Properties predicted by machine learning for materials that may not exist

ML-r2SCAN+rVV10 with HSE06 band edges gives a tetragonal Ni3P (110)/orthorhombic PtO2 (110) Schottky contact (remark: this method failed a lab check) a Schottky barrier to the valence band of 1.1 eV.